Compound	Space group	Case	Method	Remark	Result
F-43m GaAs(110) on Fm-3m PbSe(111)	-	-	ML-r2SCAN+rVV10 with HSE06 band edges	-	VBO (GaAs − PbSe) -0.64 eV
Fe3Cr20B6	Fm-3m	(111) surface	an ML model of the study of adsorption in HSE06+D4 (starting from r2SCAN+rVV10's structures)	-	ΔE_ads of S (HSE06-D4) -3.39 eV
BaZr2	Fd-3m	-	ML-r2SCAN, from the Fermi surface	-	directionally averaged Drude plasma energy 3.38 eV
Bi3Mg3Ba2	P63/mcm	-	ML-r2SCAN+rVV10	-	ħω_p 1.71 eV
FeTe13Ir6SeS4	P-6m2	-	ML-r2SCAN+rVV10	-	bulk modulus B0 89 GPa
amorphous aluminum lanthanum hafnium oxide (Al0.41La0.4Hf0.19O1.595)	-	-	ML-r2SCAN+rVV10	a learned potential made the glass	E-modulus 104 GPa
Pd15Zn8Al15TiZr	Cm	-	ML-r²SCAN	-	ħω_p 3.53 eV
Ag2CuNi4Ca	R-3m	-	ML-r²SCAN	-	ħω_p 4.02 eV
SnMgCu2Se4	I4/mmm	-	ML-r2SCAN+rVV10	-	bulk modulus B0 68 GPa
Zn3PdHf2	P6/mmm	-	ML-r²SCAN	-	estimated energy gap 0.00 eV
amorphous indium zinc magnesium oxide (In0.48Zn0.46Mg0.06O1.24)	-	-	ML-r2SCAN+rVV10	a learned potential made the glass	mass density 6.20 g cm⁻³
Zn(0001) on B-ended Mo2B(001) (CuAl2 structure)	-	-	ML-r2SCAN+rVV10	this method failed a lab check	interfacial work of separation 2.18 J m-2
N impurity in Co at T = 600 K	-	-	ML-r²SCAN	-	segregation free energy at grain boundaries (ΔF_seg) -0.63 eV
a-Si17.1La11.7Sc6.6Sr3.5O53.2N7.9	-	-	ML-r²SCAN	a learned potential made the glass	estimated Eg including tail states 3.59 eV
CaLa4Si3O13	P321	-	ML-HSE	-	estimated energy gap 6.51 eV
Ti4Os2Ba	Fd-3m	-	ML-r²SCAN	-	bulk modulus B0 103 GPa
KNdS2(0001) grown on BiI3(0001)	-	-	ML-r2SCAN+rVV10 with HSE06 band edges	4f levels left out	VBO (KNdS2 − BiI3) 2.35 eV
Ti4YB6	Cmcm	(001) surface plane	ML-r²SCAN	-	work function 3.40 eV
Nb-B-Si metallic glass (17 at.% B and 11 at.% Si, balance Nb)	-	-	ML-r²SCAN	a learned potential made the glass	E_form -0.20 eV/atom
Fm-3m YN(100) on Pnma SrHfO3(010)	-	-	ML-r2SCAN+rVV10 with HSE06 band edges	-	VBO (YN − SrHfO3) 2.08 eV
Ru2MgO5	C2	(11-2) surface plane, from the bulk band edges	ML-r²SCAN	-	IP 5.55 eV
Si3N4	Fd-3m	Si-on-N antisite defect	ML-HSE	further charges may be stable	(0/−) charge transition level above the VBM 3.63 eV
Pt3RhW2	P4mm	-	ML-r²SCAN	-	formation enthalpy -0.26 eV/atom
Cu8SrBa3Te8	Pm	Ba-on-Cu antisite defect	ML-r2SCAN+rVV10 with HSE06 band edges	further charges may be stable	(+/0) charge transition level above the VBM 1.14 eV